Estimates for ideal, clean interfaces

Within surrogate r2SCAN+rVV10, TiRu(100) [Pm-3m] covered by Ti9Se2(100) [Pbam] is found to have a work of separation W_sep of 5.8 J m⁻².
Within surrogate r2SCAN+rVV10, Pnma CsPbBr3(010) on Pm-3m BaSnO3(100) is found to have a work of separation W_sep of 1.2 J m⁻².